Surrogate-model predictions for materials that may not exist:

| compound | space group | functional | remark | result |
|---|---|---|---|---|
| LaGaO3/BaSnO3 on SrTiO3(001) | - | an ML model of a dielectric-dependent hybrid with spin–orbit coupling | this method failed a lab check | CBO (BaSnO3 − LaGaO3) -2.62 eV |
| orthorhombic Au5Mg6Rh | Immm, no. 71 | ML-r2SCAN | - | estimated band gap 0.00 eV |